| Formula | Method | Remark | Band offset VBM(Ba₀.₅Sr₀.₅Zr₀.₅Ti₀.₅O₃) − VBM(LaScO₃) [eV] |
|---|---|---|---|
| Ba0.5Sr0.5Zr0.5Ti0.5O3/LaScO3 on PrScO3(001) | an ML model of a dielectric-dependent hybrid with spin–orbit coupling | this method failed a lab check | -0.1 |